cubic TlBr (100) on tetragonal BaTiO$_3$ (110), fit 2 | ML-r2SCAN+rVV10 with HSE06 band edges | valence band discontinuity ΔE$_v$ (positive if higher in the film): 1.5 eV
Zn$_2$VTi (Fm$\bar{3}$m, #225), (210)-oriented surface | ML-r²SCAN | r²SCAN adsorption energy of C: 1.0 eV
interface of In$_{0.25}$Ga$_{0.75}$As$_{0.1875}$Sb$_{0.8125}$ with In$_{0.875}$Al$_{0.125}$As$_{0.625}$Sb$_{0.375}$ on a (110) GaSb substrate | ML-HSE06 + spin-orbit coupling (remark: this method failed a lab check) | conduction band discontinuity ΔE$_c$ (positive if higher in the second layer): -0.3 eV
MoY$_2$O$_7$ (P2$_1$2$_1$2, #18), Lu$_{\mathrm{Mo}}$ | an ML model of the study of a defect (r2SCAN, against HSE06's band edges) (remark: further charges may be stable) | mid-gap defect formation energy in the most favourable chemical-potential limit: 3.9 eV